Estimated by a model fitted to DFT

Q: What does ML-predicted r2SCAN+rVV10 give for a W5Si3(110) [I4/mcm]/Dy(0001) [P6_3/mmc] junction?
A: The work of separation is 3.73 J/m2.

Task: estimate the ML-predicted r2SCAN+rVV10 result for a NbAs2(001) [C2/m]/Cu3Al(100) [Pmmn] junction.
Answer: work of separation 2.79 J/m2

Q: What does ML-predicted r2SCAN+rVV10 give for a Ni3B(001) [Pnma]/BaTe2(112) [I4/mcm] junction (remark: this method failed a lab check: work of separation)?
A: The work of separation is 1.97 J/m2.

Q: What does ML-predicted r2SCAN+rVV10 give for a TiSi2(111) [Fddd]/BeS(110) [F-43m] junction (remark: this method failed a lab check: work of separation)?
A: The work of separation is 0.51 J/m2.

Q: What does ML-predicted r2SCAN+rVV10 give for a La2BiO2(101) [I4/mmm]/CaZn2As2(0001) [P-3m1] junction (remark: this method failed a lab check: work of separation)?
A: The work of separation is 0.95 J/m2.

Q: What does ML-predicted r2SCAN+rVV10 give for F-43m CuI(110) on Pm-3m SrZrO3(100)?
A: The work of separation is 0.62 J/m2.

Task: estimate the ML-predicted r2SCAN+rVV10 result for a Te2O5(001) [P2_1]/ZnV2O6(001) [C2/m] junction.
Answer: work of separation 0.83 J/m2

Task: estimate the ML-predicted r2SCAN+rVV10 result for an ErMg(111) [Pm-3m]/LaSn3(111) [Pm-3m] junction.
Answer: work of separation 2 J/m2